# Values estimated by a neural network

[ML-r²SCAN+rVV10] Sb₂Te(0001) on a BaPdS₂(010) substrate (remark: this method failed a lab check): ideal work of separation (W_sep) = 0.4 J/m²
[ML-r²SCAN+rVV10] Pt₂Si₃(0001) on a NbGe₂(0001) substrate (remark: this method failed a lab check): ideal work of separation (W_sep) = 2.9 J/m²